Learned estimates of DFT results for possibly hypothetical materials.

ML-HSE06+SOC run on In₀.₄₃₇₅Ga₀.₅₆₂₅As₀.₁₈₇₅P₀.₈₁₂₅/Al₀.₁₈₇₅Ga₀.₈₁₂₅As₀.₈₇₅P₀.₁₂₅ heterostructure on In₀.₃₇₅Ga₀.₆₂₅As(001) (remark: this method failed a lab check) finished: conduction band step from In₀.₄₃₇₅Ga₀.₅₆₂₅As₀.₁₈₇₅P₀.₈₁₂₅ to Al₀.₁₈₇₅Ga₀.₈₁₂₅As₀.₈₇₅P₀.₁₂₅ = 0.03 eV
ML-r²SCAN+rVV10 run on Si₂₈.₈Mg₉.₇La₃.₈O₂₇.₁N₃₀.₆ glass (remark: a learned potential made the glass) finished: formation energy = -2.03 eV atom⁻¹
ML-r²SCAN+rVV10 run on AlOCl in Pnnm, (110) surface finished: ionisation energy = 8.39 eV
ML-r²SCAN+U run on CuV₅O₁₂ in C2 finished: predicted band gap E_g = 0.36 eV
ML-r²SCAN+rVV10 run on B₂₀.₃Si₁₂.₉Al₉.₉O₂₈.₄N₂₈.₄ glass (remark: a learned potential made the glass) finished: elastic modulus (E) = 123 GPa
ML-r2SCAN meta-GGA run on BaSr₂CaAg in P4/mmm finished: shear modulus G = 9.5 GPa
ML-r2SCAN meta-GGA run on CaSnW₃₁Au₂ in Im3̄m finished: ħω_p = 3.82 eV
an ML model of a learned potential run on AsSbTeSe glass (atomic ratio As:Sb:Te:Se = 22:10:62:6) finished: ρ = 5.61 g/cm^3
ML-r²SCAN+rVV10 run on Pm-3m ThTe(110) on Pnna GeAsSe(001) (remark: this method failed a lab check) finished: interfacial work of separation = 1.51 J/m^2
ML-r²SCAN+rVV10 run on Na3TlAt4 in R-3m, (12-38) surface finished: surface energy σ = 0.24 J/m^2
ML-r²SCAN+rVV10 with HSE06 band edges run on Pt₃Sn(111) deposited on rock salt-type KBr(001) finished: Schottky barrier height for electrons = 3.01 eV
ML-r²SCAN+rVV10 with HSE06 band edges run on hexagonal CdS(101̄0) contacted by CoSi₂(111) (remark: this method failed a lab check) finished: Schottky barrier height for electrons = 0.40 eV